crystal; space group; functional; width of the widest forbidden frequency range between phonon bands [cm-1]
Tl2S2ICl; No. 14; ML-r²SCAN+rVV10; 153